Estimates for ideal, clean interfaces

When a NiSb(10-11)/KF(100) junction is calculated with estimated r2SCAN+rVV10 (remark: this method failed a lab check: work of separation), the work of separation is 0.56 J/m².